crystal  functional  remark  estimated E_Tauc [eV]
amorphous Al0.52Si0.27Hf0.21O1.74  ML-r²SCAN with HSE06's shift  a learned potential made the glass; this method failed a lab check  6.07
amorphous AlSiOxNy (Al:Si = 52:48, O:N = 57:43)  ML-r²SCAN with HSE06's shift  a learned potential made the glass; this method failed a lab check  5.08
amorphous Sn0.82In0.18O1.91  ML-r²SCAN with HSE06's shift  a learned potential made the glass; this method failed a lab check  2.14
amorphous In61W24Ge15 oxide  ML-r²SCAN with HSE06's shift  a learned potential made the glass; this method failed a lab check  3.60
amorphous Zn68B18Zr14 oxide  ML-r²SCAN with HSE06's shift  a learned potential made the glass; this method failed a lab check  3.53
amorphous MgZrOxNy (Mg:Zr = 78:22, O:N = 50:50)  ML-r²SCAN with HSE06's shift  a learned potential made the glass; this method failed a lab check  3.11
amorphous B0.53Nb0.47O1.97  ML-r²SCAN with HSE06's shift  a learned potential made the glass; this method failed a lab check  4.41
amorphous Ti0.35Nb0.29Sc0.24La0.12O1.965  ML-r²SCAN with HSE06's shift  a learned potential made the glass; this method failed a lab check  4.29